BeLi₄O₃ (space group P1̄)
functional: ML-DFT-r2SCAN
electron effective mass for density of states calculations: 0.65 m₀

Li₂GeSeO₆ (space group Cmmm)
functional: ML-DFT-r2SCAN
electron effective mass for density of states calculations: 0.52 m₀